{"compound": "Ag2Si2Te2As", "space_group": "C2/m", "method": "ML-r²SCAN+rVV10", "states at the Fermi level [per eV per atom]": 0.20}
{"compound": "MgHg2ZnSe4", "space_group": "I-42m", "system": "temperature: 300 K", "method": "ML-r²SCAN+rVV10", "four phonon percent of heat carrying phonons scattering": 37}